Machine-learning estimates, not calculations

Calculations on a film of NbIr3 (100) (Pm-3m) on BeTe (110) (F-43m) with estimated r2SCAN+rVV10 (remark: this method failed a lab check: work of separation) yield an ideal work of separation (W_sep) of 2.68 J m⁻².

Calculations on a film of Nb2B3 (010) (Cmcm) on LaTe (100) (Fm-3m) with estimated r2SCAN+rVV10 yield an ideal work of separation (W_sep) of 2.07 J m⁻².

With estimated r2SCAN+rVV10, we obtain for R-3 BaSnF6(11-20) on I4/mmm Ca4P2O(001) an ideal work of separation (W_sep) of 0.51 J m⁻².

With estimated r2SCAN+rVV10, we obtain for In(101) on Ta2C(01−12) (anti-CdI2 structure) (remark: this method has passed no lab check, and failed one on pairs that react) a separation work of 2.76 J m⁻².

With estimated r2SCAN+rVV10, we obtain for a film of W (110) (Im-3m) on Au (110) (Fm-3m) an ideal work of separation (W_sep) of 3.41 J m⁻².

Calculations on a film of PtSn2 (110) (Fm-3m) on Nb3Ge (110) (Pm-3n) with estimated r2SCAN+rVV10 yield an ideal work of separation (W_sep) of 2.82 J m⁻².

Calculations on a film of V3Ge (100) (Pm-3n) on Zr2Si (001) (I4/mcm) with estimated r2SCAN+rVV10 yield an ideal work of separation (W_sep) of 4.15 J m⁻².

With estimated r2SCAN+rVV10, we obtain for P63/mmc Os(10-11) on R-3 ZnPtF6(01-12) (remark: this method failed a lab check: work of separation) an ideal work of separation (W_sep) of 1.24 J m⁻².

With estimated r2SCAN+rVV10, we obtain for a film of Ir2P (111) (Fm-3m) on Al4CO4 (110) (Cmc2_1) (remark: this method failed a lab check: work of separation) an ideal work of separation (W_sep) of 0.97 J m⁻².

Calculations on a film of LiCl (100) (Fm-3m) on ZrO2 (001) (P4_2/nmc) with estimated r2SCAN+rVV10 yield an ideal work of separation (W_sep) of 1.08 J m⁻².

Calculations on a film of Cu3Sn (021) (Pmmn) on ZrS2 (0001) (P-3m1) with estimated r2SCAN+rVV10 (remark: this method failed a lab check: work of separation) yield an ideal work of separation (W_sep) of 0.62 J m⁻².

With estimated r2SCAN+rVV10, we obtain for a film of CuI (111)B (F-43m) on SrCl2 (111) (Fm-3m) an ideal work of separation (W_sep) of 0.2 J m⁻².

Calculations on a film of Ag2F (01-11) (P-3m1) on Hf5Te4 (110) (I4/m) with estimated r2SCAN+rVV10 yield an ideal work of separation (W_sep) of 1.55 J m⁻².

With estimated r2SCAN+rVV10, we obtain for I-42d CuAlSe2(110) on P6222 CrSi2(10-10) an ideal work of separation (W_sep) of 1.46 J m⁻².

Calculations on a film of CoSi (110) (P2_13) on RbCaF3 (110) (Pm-3m) with estimated r2SCAN+rVV10 (remark: this method failed a lab check: work of separation) yield an ideal work of separation (W_sep) of 0.91 J m⁻².

With estimated r2SCAN+rVV10, we obtain for a film of Si (111) (Fd-3m) on Dy2O2Te (101) (I4/mmm) an ideal work of separation (W_sep) of 1.37 J m⁻².

Calculations on a film of Co (10-10) (P6_3/mmc) on YSi (010) (Cmcm) with estimated r2SCAN+rVV10 yield an ideal work of separation (W_sep) of 3.34 J m⁻².

Calculations on Fdd2 Ag2O3(010) on Fm-3m BaO(100) with estimated r2SCAN+rVV10 yield an ideal work of separation (W_sep) of 1.37 J m⁻².

Calculations on a film of Mg (0001) (P6_3/mmc) on YPt3 (110) (Pm-3m) with estimated r2SCAN+rVV10 yield an ideal work of separation (W_sep) of 3.74 J m⁻².

Calculations on a film of LiZnP (110) (F-43m) on Al2O3 (100) (C2/m) with estimated r2SCAN+rVV10 yield an ideal work of separation (W_sep) of 0.59 J m⁻².

Calculations on Fm-3m Ir(111) on R-3 ZnPdF6(01-12) with estimated r2SCAN+rVV10 (remark: this method failed a lab check: work of separation) yield an ideal work of separation (W_sep) of 1.28 J m⁻².

With estimated r2SCAN+rVV10, we obtain for a film of Ta2Si (112) (I4/mcm) on Si (111) (Fd-3m) (remark: this method failed a lab check: work of separation) an ideal work of separation (W_sep) of 3.77 J m⁻².

With estimated r2SCAN+rVV10, we obtain for a film of SrTiO3 (110) (Pm-3m) on CaSnO3 (100) (Pnma) an ideal work of separation (W_sep) of 3.06 J m⁻².

With estimated r2SCAN+rVV10, we obtain for Ba (110) on Si-terminated Mo3Si (110) (remark: this method has passed no lab check, and failed one on pairs that react) a separation work of 2.11 J m⁻².

With estimated r2SCAN+rVV10, we obtain for a film of PrPt2 (100) (Fd-3m) on CaWO4 (001) (I4_1/a) (remark: this method failed a lab check: work of separation) an ideal work of separation (W_sep) of 1.42 J m⁻².

With estimated r2SCAN+rVV10, we obtain for a film of NiGe (001) (Pnma) on ScB12 (100) (Fm-3m) an ideal work of separation (W_sep) of 2.48 J m⁻².

Calculations on a film of LaS (100) (Fm-3m) on NbIr (101) (P4/mmm) with estimated r2SCAN+rVV10 yield an ideal work of separation (W_sep) of 2 J m⁻².

With estimated r2SCAN+rVV10, we obtain for a film of LaBO3 (101) (Pnma) on CuBS2 (101) (I-42d) an ideal work of separation (W_sep) of 0.95 J m⁻².

Calculations on a film of W (100) (Pm-3n) on Ta2C (0001) (P-3m1) with estimated r2SCAN+rVV10 yield an ideal work of separation (W_sep) of 5.94 J m⁻².

Calculations on Fm-3m CaF2(111) on Cmcm BaPdS2(010) with estimated r2SCAN+rVV10 yield an ideal work of separation (W_sep) of 0.43 J m⁻².

With estimated r2SCAN+rVV10, we obtain for a film of ScPt (111) (Pm-3m) on Rh2P (111) (Fm-3m) an ideal work of separation (W_sep) of 2.87 J m⁻².

Calculations on Pm-3m TiIr3(111) on Fm-3m Co2MnSi(110) with estimated r2SCAN+rVV10 yield an ideal work of separation (W_sep) of 4.79 J m⁻².